- Ca2SiTe4 (space group Pnma), Te on Si's site, in the growth that favours it most: ML-r2SCAN with HSE06 band edges (remark: further charges may be stable) defect formation energy E^f for a mid-gap Fermi level 1.7 eV
- Pd₂Sb₂ScY (space group Pm): ML-r2SCAN meta-GGA (remark: without LO-TO splitting) ω_max(Γ) 213 cm^-1
- I-43d Y2C3(100) on P3221 SiO2(01-11): ML-r2SCAN+rVV10 with HSE06 band edges (remark: this method failed a lab check) barrier height Φ_Bn 2.2 eV
- MnGe6Cu2O4N2·2H2O (space group P-1): ML-r2SCAN+rVV10 and HSE06 high-frequency dielectric constant ε_∞ 4.3
- cubic NaBr(110)/orthorhombic InSbS₃(001) interface: ML-r2SCAN+rVV10 (remark: this method failed a lab check) work of separation 0.2 J/m^2
- orthorhombic CaTiO₃(010)/cubic RbHgF₃(100) interface: ML-r2SCAN+rVV10 with HSE06 band edges VBO (film relative to the substrate) 0.2 eV
- interface of In₀.₇₅Al₀.₂₅As₀.₈₇₅Sb₀.₁₂₅ with Al₀.₃₇₅In₀.₆₂₅P, coherently strained to (001)-oriented In₀.₈₇₅Ga₀.₁₂₅As: ML-HSE06 with spin–orbit coupling (remark: this method failed a lab check) CBO (second layer relative to the first layer) 0.6 eV
- TiSb on AlN(0001): ML-r2SCAN with HSE06 band edges (remark: this method failed a lab check) barrier height Φ_Bn 2.1 eV